Approximate values from a learned model for real and hypothetical materials (not simulated directly):

compound  symmetry  functional  magnetic moment [μB/atom]
Si3B2  R-3m  ML-r2SCAN  0.00
LiTlSr2Mg4Mo2O8(VO4)4  R3  ML-r2SCAN+rVV10  0.00